## AgCuZnSiS4 [I-4], zinc-site yttrium (YZn)
ML-r²SCAN with HSE06 band edges results
remark: further charges may be stable
(+/0) charge transition level below the CBM: 0.13 eV